# Output of a DFT surrogate for materials that may not exist (not first-principles results)

With ML-r²SCAN, we obtain for Sr2Au4AgAl3 (P-4m2) an interband ε_2 at 3 eV of 4.36.
With ML-r²SCAN, we obtain for SrCaLa8Al10 (Pc) a √⟨v_F²⟩ of 2.48 ×10⁵ m/s.
With ML-r²SCAN+rVV10, we obtain for Ca3La3As2Os4 (R-3m) a lowest free-carrier plasma energy of 1.37 eV.
Calculations on a Pmmn Cu3Sn(001)/C2/c V2Se9(110) Schottky contact with ML-r²SCAN+rVV10 with HSE06 band edges (remark: this method failed a lab check) yield a p-type Schottky barrier of 0.74 eV.